Estimates, from a fitted model

For each compound: ML-estimated energy of formation [eV/atom]; ML-estimated thermal conductivity λ [W/(m K)]
Rh2(SeO4)3 = -0.75 6.4
Cs$_{2}$FeSnSe$_{4}$ = -0.92 0.81
Y$_{3}$Al = -0.31 8.4
Y0.94La0.06Sn2 (space group Pbca) = -0.68 14.1
Tl$_{12}$Cl$_{4}$S$_{13}$ = -0.45 0.450
K$_{2}$PbBr$_{6}$ = -1.28 0.478
NaLaBr4 = -2.16 0.81
GaH$_{6}$Na$_{3}$ = -0.18 2.27
MnCu = -0.02 50.0
W$_{4}$N$_{11}$ = 0.03 17.6
Pb$_{9}$S$_{30}$Sc$_{2}$W$_{6}$ = -0.69 0.81
ClHPr = -1.64 3.70
Fe(ClO3)3 = -0.30 2.47
Ni$_{2}$GeS$_{3}$ = -0.46 9.3
TlCI$_{4}$ = 0.00 0.62
NdCCl = -1.47 12.0